Estimates for ideal, clean interfaces

[surrogate r²SCAN+rVV10] Cr3C2(001)/NbTe4(110) interface: work of separation (WoS) = 2.25 J m-2
[surrogate r²SCAN+rVV10] Pm-3m TbMg(110) on P4/nmm SrHCl(001) (remark: this method failed a lab check: work of separation): work of separation (WoS) = 0.46 J m-2
[surrogate r²SCAN+rVV10] CuAl2(101)/MgTa2O6(100) interface (remark: this method failed a lab check: work of separation): work of separation (WoS) = 0.93 J m-2
[surrogate r²SCAN+rVV10] CoGa(111)/FeNi3(110) interface: work of separation (WoS) = 4.74 J m-2
[surrogate r²SCAN+rVV10] MnPt(110)/LiNbO3(11-20) interface (remark: this method failed a lab check: work of separation): work of separation (WoS) = 1.51 J m-2
[surrogate r²SCAN+rVV10] NdCd(100)/Sr2NBr(0001) interface (remark: this method failed a lab check: work of separation): work of separation (WoS) = 0.7 J m-2
[surrogate r²SCAN+rVV10] Y2BiO2(001)/ErAs(100) interface: work of separation (WoS) = 1.75 J m-2
[surrogate r²SCAN+rVV10] Ba(110)/InTaO4(010) (wolframite type) interface (remark: this method failed a lab check: a work of adhesion's change between two substrates): interfacial cleavage energy = 2.25 J m-2
[surrogate r²SCAN+rVV10] HfB2(0001)/ScAl3(110) interface: work of separation (WoS) = 3.61 J m-2
[surrogate r²SCAN+rVV10] Sn(100) on CdF2(111) (fluorite structure) (remark: this method failed a lab check: a work of adhesion's change between two substrates): interfacial cleavage energy = 0.52 J m-2
[surrogate r²SCAN+rVV10] Hf(0001)/YB6(111) (calcium hexaboride type) interface (remark: this method has passed no lab check, and failed one on pairs that react): interfacial cleavage energy = 3.47 J m-2
[surrogate r²SCAN+rVV10] Fm-3m HoS(100) on Fm-3m NbN(100): work of separation (WoS) = 1.51 J m-2